Task: estimate the ML-r²SCAN with hybrid band edges result for the Si0.6Tb0.4O1.8/1L-MoTe2 insulator-semiconductor interface (remark: a learned potential made the glass; this method failed a lab check; 4f levels left out).
Answer: band offset CBM(insulator) − CBM(semiconductor) 2.2 eV

Q: What does ML-r²SCAN with hybrid band edges give for the Hf0.7Zr0.3O2/InGaP2 insulator-semiconductor interface (remark: a learned potential made the glass; this method failed a lab check)?
A: The band offset CBM(insulator) − CBM(semiconductor) is 1.8 eV.

Q: What does ML-r²SCAN with hybrid band edges give for the SrO/Ge7Sn insulator-semiconductor interface (remark: a learned potential made the glass; this method failed a lab check)?
A: The band offset CBM(insulator) − CBM(semiconductor) is 2.0 eV.

Task: estimate the ML-r²SCAN with hybrid band edges result for amorphous Sc0.7Zn0.3O1.35 on monolayer MoSe2 (remark: a learned potential made the glass; this method failed a lab check).
Answer: band offset CBM(insulator) − CBM(semiconductor) 2.1 eV

Task: estimate the ML-r²SCAN with hybrid band edges result for the Al0.9Er0.1O1.5/GaN insulator-semiconductor interface (remark: a learned potential made the glass; this method failed a lab check; 4f levels left out).
Answer: band offset CBM(insulator) − CBM(semiconductor) 2.5 eV

Q: What does ML-r²SCAN with hybrid band edges give for the Al0.8Ta0.2O1.03N0.44/1L-MoS2 insulator-semiconductor interface (remark: a learned potential made the glass; this method failed a lab check)?
A: The band offset CBM(insulator) − CBM(semiconductor) is 1.6 eV.

Q: What does ML-r²SCAN with hybrid band edges give for the Zr0.7Mg0.3O1.7/4H-SiC insulator-semiconductor interface (remark: a learned potential made the glass; this method failed a lab check)?
A: The band offset CBM(insulator) − CBM(semiconductor) is 0.5 eV.

Task: estimate the ML-r²SCAN with hybrid band edges result for amorphous Mg0.8Sc0.2O1.1 on GaAs (remark: a learned potential made the glass; this method failed a lab check).
Answer: band offset CBM(insulator) − CBM(semiconductor) 1.7 eV